Throughout this document, values are a machine-learned model's estimates of what the named functional would produce, not calculations or measurements. Some random noise has been added.

Checked the ML-estimated HSE06 trapping energy (energy released when the neutral cluster binds one more neutral interstitial) for the complex formed when an interstitial Pd atom joins a vacancy decorated with three Ge on adjacent substitutional sites in Si and got 3.78 eV.
With the ML-estimated HSE06 functional, the defect-pair binding energy (all species neutral, positive for attraction) for the In-on-Ge substitution and interstitial Na in adjacent positions in the germanium lattice works out to 1.4 eV.
In the case of substitutional Zn on the Al site and an extra Cl atom between lattice sites on neighbouring sites in rhombohedral LaAlO3 (remark: all defects neutral), the defect-pair binding energy from ML-estimated HSE06 is about 0.8 eV.
Estimated defect binding energy (pair and separate parts all uncharged, positive means bound) for an adsorbed Cu atom adjacent to an added Pd atom on top of the layer in monolayer WS2 (ML-estimated HSE06): about 1.4 eV.
ML-estimated r2SCAN predicts the relaxed work of adhesion for the Ag(111)-on-Mo-ended A15-type Mo3Si(001) interface carrying a sheet density of 9.8e14 F atoms per cm² (remark: not checked against measurements) to be 0.3 J/m².
In this work, the neutral-pair binding energy (positive when the pair is more stable than its separate neutral parts) for the first-neighbour pair formed by Sb occupying one O site and a single Ba atom replacing Zn in wurtzite ZnO at the ML-estimated HSE06 level is -0.36 eV.
With the ML-estimated HSE06 functional, the neutral binding energy (referenced to the two isolated neutral defects, positive if pairing is favoured) for P occupying one Ge site immediately neighbouring substitutional Pd on the Si site in SiGe works out to 1.8 eV.
The binding energy (neutral pair relative to its separate neutral parts, positive if bound) obtained with ML-estimated HSE06 for Sc substituting for Ge immediately neighbouring Sb substituting for Ge in SiGe (F-43m) is 1.1 eV.
For the trap binding energy (last interstitial only, all species neutral, positive if trapped) of the defect in germanium made by adding the Cr_i defect to a single PV defect, ML-estimated HSE06 yields 3.8 eV.
Density functional theory with ML-estimated HSE06 puts the neutral-pair binding energy for Fe at a site normally held by W and S at a site normally held by Se in adjacent positions in the WSe2 (P63/mmc) lattice at about 0.2 eV.
For a system consisting of the N2In2V cluster in Ge, the ML-estimated HSE06 full dissociation energy (cost of separating the cluster into a vacancy and individual dopants, all neutral) is 5.17 eV.
Based on ML-estimated r2SCAN, the relaxed separation work (lower of the values for leaving the impurity on the film or on the substrate) for the Pt(111)/baddeleyite-type HfO2(001) stack with a sheet density of 1.3e15 Ti atoms per cm² between the layers (remark: not checked against measurements) is estimated at 2.10 J/m².
For the Nb(110)/Ta-ended tungsten carbide-type TaN(0001) boundary decorated with 12.4 atoms of Mn per square nanometre (remark: not checked against measurements), the ML-estimated r2SCAN work of separation is 5.1 J/m².
When the nearest-neighbour pair of Li at an interstitial site and Zn occupying one Ca site in CaF2 (Fm-3m) is treated with ML-estimated HSE06, the complex binding energy (sum of the two neutral formation energies minus that of the neutral pair) is about 1.91 eV.
For the nearest-neighbour configuration of a single Sn atom replacing Ge and a single Ag interstitial in germanium, we find the ML-estimated HSE06 binding energy (energy released when two neutral defects form a neutral pair) to be 0.13 eV.
For the interface segregation energy of S on a host lattice site located at the Si(111)/Li boundary (remark: an idealized interface), ML-estimated r2SCAN yields -3.6 eV.
Density functional theory with ML-estimated r2SCAN puts the interface segregation energy for the N_i defect at the interface between alpha-FeSi2 (tetragonal) and SiGe(001) (remark: an idealized interface) at -1.3 eV.
We report the ML-estimated r2SCAN solute segregation energy (energy with the dopant at its preferred interface site less that with it in the semiconductor) for RhSb on Si(001) with the Ag_i defect at the interface (remark: an idealized interface) as -2.4 eV.
